Learned estimates of DFT results for known or invented materials

When amorphous Lu53Al47 oxide is calculated with ML-r²SCAN (remark: a learned potential made the glass), the static k value is 12.
We ran ML-r²SCAN on Sn-Ge glass (47 at.% Ge, balance Sn) (remark: a learned potential made the glass) and found that its static k value is 26.
When Se-Ge-Sb-Te glass (29 at.% Ge, 8 at.% Sb and 4 at.% Te, balance Se) is calculated with ML-r²SCAN (remark: a learned potential made the glass), the static k value is 12.
We ran ML-r²SCAN on amorphous Co54Ti33Pb13 oxide (remark: a learned potential made the glass) and found that its static k value is 21.
We ran ML-r²SCAN on tin silicon zinc oxide glass (Sn0.51Si0.25Zn0.24O1.76) (remark: a learned potential made the glass) and found that its static k value is 11.
When tin gallium aluminum zinc oxide glass (Sn0.42Ga0.28Al0.24Zn0.06O1.68) is calculated with ML-r²SCAN (remark: a learned potential made the glass), the static k value is 13.
When Te-S-Ge-In glass (27 at.% S, 19 at.% Ge and 13 at.% In, balance Te) is calculated with ML-r²SCAN (remark: a learned potential made the glass), the static k value is 21.
We ran ML-r²SCAN on tin indium lanthanum oxide glass (Sn0.53In0.36La0.11O1.765) (remark: a learned potential made the glass) and found that its static k value is 16.
We ran ML-r²SCAN on tantalum aluminum boron oxide glass (Ta0.64Al0.24B0.12O2.14) (remark: a learned potential made the glass) and found that its static k value is 13.
When amorphous Si86W14 oxynitride with 64% N is calculated with ML-r²SCAN (remark: a learned potential made the glass), the static k value is 8.
We ran ML-r²SCAN on zirconium niobium hafnium oxide glass (Zr0.41Nb0.33Hf0.26O2.165) (remark: a learned potential made the glass) and found that its static k value is 22.
We ran ML-r²SCAN on Ge-Sn-Bi-O glass (cation ratio Ge:Sn:Bi = 82:12:6) (remark: a learned potential made the glass) and found that its static k value is 7.2.
When Si-Nb-O glass (cation ratio Si:Nb = 80:20) is calculated with ML-r²SCAN (remark: a learned potential made the glass), the static k value is 5.3.
We ran ML-r²SCAN on hafnium zirconium bismuth oxide glass (Hf0.55Zr0.37Bi0.08O1.96) (remark: a learned potential made the glass) and found that its static k value is 22.
We ran ML-r²SCAN on lanthanum titanium lutetium oxide glass (La0.54Ti0.27Lu0.19O1.635) (remark: a learned potential made the glass) and found that its static k value is 22.
When amorphous Zr51Te38Se11 is calculated with ML-r²SCAN (remark: a learned potential made the glass), the static k value is 20.
When amorphous Si58Hf42 oxynitride with 33% N is calculated with ML-r²SCAN (remark: a learned potential made the glass), the static k value is 11.
When amorphous Zn65In15Ga12Sn8 oxide is calculated with ML-r²SCAN (remark: a learned potential made the glass), the static k value is 14.
We ran ML-r²SCAN on amorphous Sb37Ge15Se26Ti22 (remark: a learned potential made the glass) and found that its static k value is 29.
When amorphous Sr oxynitride with 50% N is calculated with ML-r²SCAN (remark: a learned potential made the glass), the static k value is 16.
We ran ML-r²SCAN on amorphous Si65B23Zn12 oxide (remark: a learned potential made the glass) and found that its static k value is 4.4.
We ran ML-r²SCAN on amorphous Al70Ti18Si12 oxide (remark: a learned potential made the glass) and found that its static k value is 10.
We ran ML-r²SCAN on amorphous Si57Fe23Li15P5 oxide (remark: a learned potential made the glass) and found that its static k value is 5.8.
We ran ML-r²SCAN on aluminum scandium silicon potassium oxide glass (Al0.73Sc0.12Si0.1K0.05O1.5) (remark: a learned potential made the glass) and found that its static k value is 9.
We ran ML-r²SCAN on Mg-Hf-O glass (cation ratio Mg:Hf = 76:24) (remark: a learned potential made the glass) and found that its static k value is 13.
When tungsten tantalum oxide glass (W0.6Ta0.4O2.8) is calculated with ML-r²SCAN (remark: a learned potential made the glass), the static k value is 14.
We ran ML-r²SCAN on Sb-S-As-Si glass (30 at.% S, 19 at.% As and 11 at.% Si, balance Sb) (remark: a learned potential made the glass) and found that its static k value is 20.
When Si31Al3.4O62.3N3.3 glass is calculated with ML-r²SCAN (remark: a learned potential made the glass), the static k value is 4.2.
When amorphous S64Y26B10 oxynitride with 14% N is calculated with ML-r²SCAN (remark: a learned potential made the glass), the static k value is 8.
When magnesium silicon oxide glass (Mg0.75Si0.25O1.25) is calculated with ML-r²SCAN (remark: a learned potential made the glass), the static k value is 9.
When amorphous Sn61Ga21In18 oxide is calculated with ML-r²SCAN (remark: a learned potential made the glass), the static k value is 14.
We ran ML-r²SCAN on amorphous Ge52Hf48 oxynitride with 23% N (remark: a learned potential made the glass) and found that its static k value is 14.